At the ML-r2SCAN and r2SCAN+rVV10 level, AuSr$_{2}$P in R3m shows a high-frequency dielectric constant ε$_{∞}$ of 9.8.
At the ML-r²SCAN level, Au2ScS3 in P1 shows a B$_{0}$ of 48.1 GPa.
At the ML-r²SCAN level, AlGaAs$_{2}$(001) with a PtGe overlayer shows a γ$_{int}$ of 0.65 J/m^2.
According to ML-r²SCAN, Ho2CuAl4O10 in P21/c has a conduction-band effective mass of 16.2 m_0.
At the ML-r²SCAN level, the (-112) surface of BaCa3Y2Sb2O12 in P1 shows a surface energy γ of 1.31 J/m^2.
According to ML-r²SCAN, Ga$_{2}$In$_{3}$Ge in C2/m has a plasma energy of 5.71 eV.
At the ML-HSE level, monoclinic Zn$_{3}$B$_{2}$O$_{6}$ shows a high-frequency dielectric constant ε$_{∞}$ of 2.87.
According to ML-HSE, P on O's site in CaSO4 in Cmcm (remark: further charges may be stable) has a (−/0) thermodynamic transition level above the valence band edge of 4.49 eV.
According to ML-r²SCAN, Al$_{4}$Ca$_{5}$ in I4$_{1}$md has a B$_{0}$ of 34.2 GPa.
At the ML-r²SCAN level, AuRbGe$_{2}$Cl$_{6}$ in Pa$\bar{3}$ shows a m$_{h}$* of 6.0 m_0.
At the ML-r2SCAN+rVV10 level, Tl(0001)/ML HfSe$_{2}$ shows an unrelaxed interfacial cleavage energy of 0.55 J/m^2.
According to ML-r²SCAN, AuMgCs$_{2}$As in P1 has a B$_{0}$ of 14.4 GPa.
According to ML-r2SCAN+rVV10, TaNaTe$_{2}$ in P6$_{3}$/mmc has a lattice contribution to the thermal conductivity at 300 K (directional average, single isotope per element, r2SCAN + BTE) of 4.4 W/(m K).
At the ML-r2SCAN+rVV10 level, MgS(10$\bar{1}$6) in P6$_{3}$mc shows a surface energy γ of 0.88 J/m^2.
At the ML model of a learned potential level, amorphous As27Si14Te59 shows a specific mass of 4.91 g/cm³.
According to ML-HSE06 on a learned potential's paths, migration of the O vacancy in RuBa$_{4}$O$_{6}$ in R$\bar{3}$c (ion charge: -2, path: the easiest) has a migration energy ΔE$_{m}$ of 1.01 eV.